Approximate values from a learned model for possibly hypothetical materials:

At the ML-r2SCAN and r2SCAN+rVV10 level, Cs2HgSnS4 (P-1) shows a highest polar longitudinal optical phonon frequency of 379 cm^-1.